1. apatite-type V₃Ca₅O₁₂F: ML-r2SCAN meta-GGA formation energy -3.22 eV/atom